Predictions of a model fitted to DFT for materials that may not exist:

compound, symmetry, case, functional, remark, result
interface between Ti0.8Hf0.2O2 and single-layer WSe2, -, -, ML-r2SCAN with hybrid band edges, a learned potential made the glass; this method failed a lab check, "conduction band offset (CBO, Ti0.8Hf0.2O2 relative to WSe2) -0.1 eV"
Mn2Co3Sn, "I4/mmm, tetragonal", (110) surface, ML-DFT (r2SCAN), -, γ_surf 1.8 J m-2
NaUI6, "C2, monoclinic", at 300 K, ML-r2SCAN+U+rVV10, -, lattice thermal conductivity κ_pure of isotopically pure material 0.4 W m⁻¹ K⁻¹
amorphous Bi50Ta31Hf19 oxide, -, -, ML-r2SCAN+rVV10, a learned potential made the glass, mass density (ρ) 8.6 g/cm^3
Fr2YbBr4, I4/mmm, -, ML-r2SCAN+rVV10, -, electron band mass 0.4 mₑ
MgIr2/Ga2AsP(001) Schottky junction, -, -, ML-DFT (r2SCAN), -, specific interfacial energy 0.6 J m-2
Ag3NbO4, "P-43n, cubic", -, ML-DFT (r2SCAN), -, estimated bandgap energy 0.9 eV
"junction between Al0.3125Ga0.6875Sb and In0.875Al0.125As0.375P0.625, strained to InP (001)", -, -, ML-HSE06 + SOC, this method failed a lab check, conduction band lineup (In0.875Al0.125As0.375P0.625 measured from Al0.3125Ga0.6875Sb) -0.6 eV
PdMoO3, "P-1, triclinic", -, ML-r2SCAN+U, -, valence-band hole effective mass 1.5 mₑ
CaSr2O3, "R-3m, rhombohedral", "Sr_i migration, ion charge: 2, path: the easiest", ML-r2SCAN on a learned potential's paths, -, diffusion barrier 0.8 eV
LuYAl2O6, "P21/m, monoclinic", -, ML-r2SCANh, -, static εr 17
calcium ferrite-type NaTi2O4, -, -, ML-DFT (r2SCAN), without LO-TO splitting, maximum zone-center phonon frequency (no LO-TO splitting) 728 1/cm
"junction between Si0.5Ge0.5 and GaAs0.3125Sb0.6875, strained to Si0.5Ge0.5 (001)", -, -, ML-HSE06 + SOC, this method failed a lab check, valence band lineup (Si0.5Ge0.5 measured from GaAs0.3125Sb0.6875) -0.7 eV
Ba2NdW3N4O8, "P-1, triclinic", -, ML-DFT (r2SCAN), -, shear modulus of elasticity 40 GPa
Zr2In3Ag6Bi3Se16, "P-1, triclinic", -, ML-r2SCAN+rVV10, -, E_form -0.6 eV per atom
Ca3Mg2Al7In3Ni3, "P1, triclinic", -, ML-DFT (r2SCAN), -, ħω_p 3.9 eV
HfGa3 on GaAs(110), -, -, ML-DFT (r2SCAN), -, specific interfacial energy 1.0 J m-2
SrRh2(SO3)4, P2/m, -, ML-GW (G0W0@r2SCAN), -, estimated bandgap energy 3.5 eV
KZn2Cl5, "P21/m, monoclinic", -, ML-r2SCAN+rVV10, without LO-TO splitting, maximum zone-center phonon frequency (no LO-TO splitting) 371 1/cm
FrInH4, "P42nm, tetragonal", (100) surface, ML-DFT (r2SCAN), -, IP 5.8 eV
ZnFe2GeN4, "I-4, tetragonal", -, "ML-r2SCAN, without spin-orbit coupling, over all directions", -, electron band mass 2.3 mₑ
Bi7Ta3O18, "P1, triclinic", "Mg-on-Ta substitution (MgTa), in the growth that favours it most", ML-r2SCAN with HSE06 band edges, further charges may be stable, defect formation energy E^f for a mid-gap Fermi level 0.1 eV
orthorhombic BaTiO3(010) grown on cubic YB12(111), -, -, ML-r2SCAN+rVV10, this method failed a lab check, W_sep 2.2 J m-2
GeTe2, "I-42d, tetragonal", Te antisite on the Ge site (TeGe), ML-r2SCAN+rVV10 with HSE06 band edges, further charges may be stable, transition level ε(-1/0) measured from the VBM 0.6 eV
BeMgPO4·H2O, Pmn21, (100) surface, ML-r2SCAN+rVV10, -, γ_surf 0.8 J m-2
La4Ni2O, "I4/mmm, tetragonal", (001) surface, ML-DFT (r2SCAN), -, work function φ 2.3 eV
amorphous Si64Y20Sr16 oxide, -, -, ML-r2SCAN with HSE06's shift, a learned potential made the glass; this method failed a lab check, estimated Tauc gap 6.5 eV
melt-quenched amorphous Y43.9Sr1.4O29.5N25.2, -, -, ML-r2SCAN+rVV10, a learned potential made the glass, Young's modulus (Y) 100 GPa
"junction between SrSnO3 and SrHfO3, strained to BaTiO3 (001)", -, -, an ML model of a dielectric-dependent hybrid + SOC, this method failed a lab check, conduction band lineup (SrHfO3 measured from SrSnO3) 2.1 eV
Ba4HfN4, "C2/c, monoclinic", Dy-on-Hf substitution (DyHf), "an ML model of the study of a defect (r2SCAN, against HSE06's band edges)", further charges may be stable, "E_form (mid-gap Fermi level, growth conditions favoring the defect) 1.0 eV"
Zr6NiP2, "P-62m, hexagonal", -, ML-DFT (r2SCAN), -, ħω_p 3.1 eV
ScSiSnPdRu, "Cm, monoclinic", -, ML-DFT (r2SCAN), -, shear modulus of elasticity 56 GPa